Y3Si2O8Cl (Pnma) was studied in ML-r2SCAN, where its hole mass equals 3.7 m0.